# Estimates from a network trained on simulations for materials that may not exist (not first-principles results)

[ML-r2SCAN+rVV10] silver-tellurium-selenium glass (60 at.% Ag, 8 at.% Te and 32 at.% Se) (remark: a learned potential made the glass): formation energy = 0.0 eV/atom
[ML-r2SCAN+rVV10] (Sr0.73Zn0.27)O glass (remark: a learned potential made the glass): formation energy = -2.6 eV/atom
[ML-r2SCAN+rVV10] (Ti0.67Hf0.28Si0.05)O2 glass (remark: a learned potential made the glass): formation energy = -3.4 eV/atom
[ML-r2SCAN+rVV10] amorphous Ti67Si25Ge8 oxide (remark: a learned potential made the glass): formation energy = -3.1 eV/atom
[ML-r2SCAN+rVV10] P-Lu-Zr-O glass (cation ratio P:Lu:Zr = 46:31:23) (remark: a learned potential made the glass): formation energy = -3.2 eV/atom
[ML-r²SCAN] non-crystalline iron-hafnium-boron (51 at.% Fe, 18 at.% Hf and 31 at.% B) (remark: a learned potential made the glass): formation energy = -0.1 eV/atom
[ML-r2SCAN+rVV10] silver-selenium glass (33 at.% Ag and 67 at.% Se) (remark: a learned potential made the glass): formation energy = 0.0 eV/atom
[ML-r2SCAN+rVV10] amorphous As44Si8Se48 (remark: a learned potential made the glass): formation energy = -0.1 eV/atom
[ML-r2SCAN+rVV10] Zr-Y-Ta-O glass (cation ratio Zr:Y:Ta = 59:34:7) (remark: a learned potential made the glass): formation energy = -3.7 eV/atom
[ML-r2SCAN+rVV10] amorphous W67Ge28In5 oxide (remark: a learned potential made the glass): formation energy = -2.1 eV/atom
[ML-r²SCAN] non-crystalline nickel-boron (67 at.% Ni and 33 at.% B) (remark: a learned potential made the glass): formation energy = -0.2 eV/atom
[ML-r2SCAN+rVV10] non-crystalline titanium-silicon (61 at.% Ti and 39 at.% Si) (remark: a learned potential made the glass): formation energy = -0.5 eV/atom
[ML-r2SCAN+rVV10] Zn-La-O glass (cation ratio Zn:La = 51:49) (remark: a learned potential made the glass): formation energy = -2.7 eV/atom
[ML-r2SCAN+rVV10] W-Nb-Ti-O glass (cation ratio W:Nb:Ti = 60:30:10) (remark: a learned potential made the glass): formation energy = -2.4 eV/atom
[ML-r2SCAN+rVV10] amorphous Li53Zr47 oxide (remark: a learned potential made the glass): formation energy = -3.1 eV/atom
[ML-r2SCAN+rVV10] In-Zr-Sn-O glass (cation ratio In:Zr:Sn = 34:33:33) (remark: a learned potential made the glass): formation energy = -2.4 eV/atom
[ML-r2SCAN+rVV10] Si-Y-Bi-O glass (cation ratio Si:Y:Bi = 64:30:6) (remark: a learned potential made the glass): formation energy = -3.2 eV/atom
[ML-r2SCAN+rVV10] amorphous Ni90H10 at 2.283 g/cm³ (remark: a learned potential made the glass): formation energy = 0.2 eV/atom
[ML-r²SCAN] non-crystalline cobalt-yttrium (73 at.% Co and 27 at.% Y) (remark: a learned potential made the glass): formation energy = 0.0 eV/atom
[ML-r2SCAN+rVV10] aluminum-antimony-tellurium-selenium glass (17 at.% Al, 36 at.% Sb, 26 at.% Te and 21 at.% Se) (remark: a learned potential made the glass): formation energy = -0.3 eV/atom
[ML-r2SCAN+rVV10] antimony-selenium glass (4 at.% Sb and 96 at.% Se) (remark: a learned potential made the glass): formation energy = 0.1 eV/atom
[ML-r2SCAN+rVV10] Al-Pb-Bi-O glass (cation ratio Al:Pb:Bi = 39:32:29) (remark: a learned potential made the glass): formation energy = -2.1 eV/atom
[ML-r2SCAN+rVV10] amorphous Hf92Ge4Nb4 oxide (remark: a learned potential made the glass): formation energy = -3.6 eV/atom
[ML-r²SCAN] non-crystalline tantalum-boron (64 at.% Ta and 36 at.% B) (remark: a learned potential made the glass): formation energy = -0.3 eV/atom
[ML-r²SCAN] non-crystalline zirconium-aluminum-molybdenum-silicon (42 at.% Zr, 17 at.% Al, 7 at.% Mo and 34 at.% Si) (remark: a learned potential made the glass): formation energy = -0.5 eV/atom
[ML-r2SCAN+rVV10] Al13.1Si11.8Ti9.3B8O26N31.8 glass (remark: a learned potential made the glass): formation energy = -2.0 eV/atom
[ML-r2SCAN+rVV10] Si22.4B19O29.3N29.3 glass (remark: a learned potential made the glass): formation energy = -1.8 eV/atom
[ML-r2SCAN+rVV10] non-crystalline indium-hafnium-arsenic (69 at.% In, 28 at.% Hf and 3 at.% As) (remark: a learned potential made the glass): formation energy = -0.1 eV/atom
[ML-r2SCAN+rVV10] amorphous Hf16Se47S37 (remark: a learned potential made the glass): formation energy = -0.5 eV/atom
[ML-r2SCAN+rVV10] amorphous Zr62Hf38 oxynitride with 22% N (remark: a learned potential made the glass): formation energy = -3.2 eV/atom
[ML-r2SCAN+rVV10] (Hf0.66Zr0.28Si0.06)O2 glass (remark: a learned potential made the glass): formation energy = -3.7 eV/atom
[ML-r2SCAN+rVV10] amorphous Cu74La15B11 oxynitride with 28% N (remark: a learned potential made the glass): formation energy = -1.4 eV/atom